Estimates, from a fitted model

For each compound: ML-estimated bandgap [electron-volts]; ML-estimated maximum zone-centre phonon frequency [cm⁻¹]
GeMoO4 = 1.39 823
Sr0.9Ca0.1H2 = 3.78 1169
Cs0.95Rb0.05GeI3 (R3m) = 1.66 157
Cu(NCO)2 = 2.26 2346
Na3ScPb2S7 = 1.73 381
Ag2Sn3HgSe8 = 0.96 228
CsDyZnSe0.18Te2.82 = 1.71 194
Pb0.96Bi0.04Te0.55Se0.35S0.1 = 0.26 70.3
KSe = 1.70 248
Na6TeI4 = 3.70 166
CoSi2.7Ge0.3P3 = 1.37 511
CsGd2AsS7 = 2.54 457
Al4Hf(SeS)4 = 2.22 486
ZnIn2Te1.18Se2.82 = 1.73 218
La8SbAuBr9 = 0.51 204
MgSe0.75O0.25 = 4.14 410
Rb0.97Cs0.03NdNb2O7 = 3.60 915
Dy6ZrBr10N4 = 2.63 521
Co0.7Cu0.3Al2O4 = 2.96 803
ZnCl = 4.09 319
W2P2SrO12 = 3.65 1267
Rb2NaPO4 (Cmc21, No. 36) = 5.98 1060
La0.7Tb0.3VO4 = 3.35 894
SeBa2O5 = 4.18 851
Ca0.6Ge0.4Se = 1.76 236
Cs2Sn(AsSe3)2 = 1.48 274
Sc0.09Al0.91N = 5.65 812
K2Mg3S4 = 4.33 392
Pd0.94Co0.06Cl2 = 1.89 373
Br4MoO = 1.62 767
Pb0.4Ir0.6O2 = 0.38 708
Nd0.79Lu0.21PO4 (I41/amd, No. 141) = 7.86 1066